Surrogate-model predictions

According to estimated r²SCAN+rVV10, a LaPb3(100) [Pm-3m]/Mg(10-11) [P63/mmc] stack has an ideal work of separation of 1.24 J/m2.